Estimates, from a fitted model

Columns: ML-estimated band gap energy [electron volts]; ML-estimated atomic volume [Å³/atom]
Ba3V2(SiS4)4, 2.0, 23.7
Rb6PbO4 (No. 186), 2.3, 24.9
CdAl4As4Se, 2.2, 23.5
KLaTe4, 1.0, 35.8
HgAs1.84P0.16, 0.67, 24.7
Cs0.01K0.99Br, 7.2, 36.2
Na2ZnSiSe4 (No. 7), 3.0, 24.2
Sn0.47Ca0.53S, 1.6, 24.0
V(LuO3)2, 2.9, 12.50
CuNb0.25Ta0.75O3, 2.0, 12.42
Li0.5Tl0.5SbTe2, 0.47, 30.9
Ni0.92Fe0.08O, 3.7, 9.22
Zn0.61Co1.39Te3O8, 3.2, 14.31
Pr0.8Gd0.2InO3, 4.1, 13.80
HfZnN2, 2.7, 12.16
Ge2C0.98F0.02N2H2 (No. 14), 3.3, 13.53
Zn0.92Ga0.1P0.08S0.9, 2.9, 19.84
Rb2GeIBr5, 1.9, 34.6
Cs2LiPSe4, 2.5, 33.0
Ca2.7Cd0.3Cu2Cl2O4, 1.5, 14.71
Ba0.86Y0.14TiO3, 3.3, 12.85
CsSnCl1.29Br1.71, 2.2, 36.6
Ce3CuSnTe7, 0.8, 31.0
Eu0.9Ba0.1Al2Se4 (No. 66), 2.8, 26.4